Q: What does ML-r²SCAN+U give for Mn1 Np1 O3 in Pnma (at 300 K)?
A: The phonon frequency below which 90% of the heat is carried is 194 cm⁻¹.

Q: What does ML-r2SCAN meta-GGA give for Fr1 Nb1 O3 in P2₁/c (at 300 K)?
A: The phonon frequency below which 90% of the heat is carried is 414 cm⁻¹.